Estimates from a network trained on simulations for real and hypothetical materials.

Mn3PN (Cmcm) / ML-r2SCAN / bulk modulus K: 108 GPa
ZnCo2F6 (C2/m) / ML-r²SCAN+U and HSE06 / static relative permittivity: 6.48
melt-quenched amorphous gallium-germanium-antimony-sulfur (12 at.% Ga, 30 at.% Ge, 21 at.% Sb and 37 at.% S) / an ML model of a learned potential / density: 4.38 g/cm^3
ThCo5(10-10) slab (P6/mmm) / ML-r2SCAN / NH3 adsorption energy (r2SCAN): -0.97 eV
PtIrO4 (P-3) / ML-r2SCAN / E_form: -0.67 eV/atom
ordered In0.5Al0.5N (I-42d), missing N atom / ML-HSE06 (remark: further charges may be stable) / (+1/0) thermodynamic transition level above the valence band edge: 2.57 eV
Ni(001)/ζ-Fe2N-structured V2C(111) / ML-r²SCAN+rVV10 (remark: this method failed a lab check) / ideal work of separation (W_sep): 4.30 J m⁻²
Zr5CTe3 (C2/m) / ML-r2SCAN / electrical resistivity at 300 K: 125 μΩ·cm
Mg13Se7S6 (R-3m) / ML-HSE06 / high-frequency relative permittivity: 5.41
Ge(111) contacted by ErPt2 / ML-r2SCAN / interfacial energy γ: 0.29 J m⁻²
EuBN2 (R-3c) / ML-r2SCAN / bulk modulus K: 131 GPa
Sc4Al2O9 (P-3c1), missing Sc atom, defect formation energy minimized over growth conditions / ML-r²SCAN with HSE06 band edges (remark: further charges may be stable) / E_form (EF at midgap): 0.91 eV
Nb-doped Pd at 800 K / ML-r2SCAN / ΔG_seg at grain boundaries: -0.07 eV
Dy2SiGePdO8(112) slab (I-4), from the bulk band edges / ML-r2SCAN (remark: 4f levels left out) / E_vac − E_VBM: 6.38 eV
SrAl2Te4(102) slab (I-4) / ML-r2SCAN / surface energy σ: 0.33 J m⁻²
ScMn4Ga3PtRh8(0001) slab (R-3m) / ML-RPBE / nitrogen adsorption energy calculated with the RPBE functional: 0.08 eV